Formula & Symmetry & Functional & Spin polarisation of current [%] \\
\hline
La5Co2Sb & P41212 & ML-DFT-r2SCAN & 8 \\